Rough figures, taken from calculations and perturbed at random

| formula | system | theory | remark | thermodynamic +1/-1 level above the valence band [eV] |
|---|---|---|---|---|
| α-Al2O3 | nearest-neighbor pair of a hydrogen atom at an interstitial site and a vacant oxygen site | approximate HSE06 | the atom fills the vacancy | 7.59 |